ML estimates:

With ML-r2SCAN, quasi-harmonic to first order, we obtain for Pd2InTe3 (space group P-3m1) an average linear CTE at 300 K (r2SCAN) of 16.0 10⁻⁶/K.
Calculations on CaY2Zn4Si4 (space group Immm) with ML-r²SCAN yield an orientation-averaged linear expansion coefficient α(300 K) of 13.6 10⁻⁶/K.
Calculations on Co29Si20B6 (space group Immm) with ML-r2SCAN, quasi-harmonic to first order yield an average linear CTE at 300 K (r2SCAN) of 8.6 10⁻⁶/K.
With ML-r2SCAN, quasi-harmonic to first order, we obtain for CaLaMnTaO6 (space group P21) an average linear CTE at 300 K (r2SCAN) of 9.4 10⁻⁶/K.
Calculations on NiIn2 (space group Immm) with ML-r2SCAN, quasi-harmonic to first order yield an average linear CTE at 300 K (r2SCAN) of 16.1 10⁻⁶/K.
Calculations on BaRh6As4 (space group P6/mmm) with ML-r2SCAN, quasi-harmonic to first order yield an average linear CTE at 300 K (r2SCAN) of 10.8 10⁻⁶/K.
With ML-r²SCAN, we obtain for GdAlO3 (space group C2/m) an orientation-averaged linear expansion coefficient α(300 K) of 5.9 10⁻⁶/K.
With ML-r2SCAN, quasi-harmonic to first order, we obtain for half-Heusler YPtBi an average linear CTE at 300 K (r2SCAN) of 10.4 10⁻⁶/K.
Calculations on YBS3 (space group P4/mmm) with ML-r2SCAN+rVV10 yield an orientation-averaged linear expansion coefficient α(300 K) of 10.1 10⁻⁶/K.
Calculations on Sr4Ca7Zr23Si3 (space group Cmmm) with ML-r2SCAN, quasi-harmonic to first order yield an average linear CTE at 300 K (r2SCAN) of 10.1 10⁻⁶/K.
With ML-r²SCAN, we obtain for ordered Zn0.25Mg0.75Te (space group P-43m) an orientation-averaged linear expansion coefficient α(300 K) of 6.4 10⁻⁶/K.
With ML-r2SCAN, quasi-harmonic to first order, we obtain for Ba3TiAl3 (space group P6mm) an average linear CTE at 300 K (r2SCAN) of 16.3 10⁻⁶/K.
With ML-r2SCAN, quasi-harmonic to first order, we obtain for ZrMnRh4Zn2 (space group P4/mmm) an average linear CTE at 300 K (r2SCAN) of 10.0 10⁻⁶/K.
With ML-r2SCAN+rVV10, quasi-harmonic to first order, we obtain for Fe2PdS4 (space group R3) an average linear CTE at 300 K (r2SCAN) of 7.4 10⁻⁶/K.
Calculations on Be2Sn2Pd14Pb (space group Cmmm) with ML-r2SCAN, quasi-harmonic to first order yield an average linear CTE at 300 K (r2SCAN) of 13.1 10⁻⁶/K.
Calculations on Li9Mg6As3P4 (space group Fm-3m) with ML-r2SCAN+rVV10, quasi-harmonic to first order yield an average linear CTE at 300 K (r2SCAN) of 20.8 10⁻⁶/K.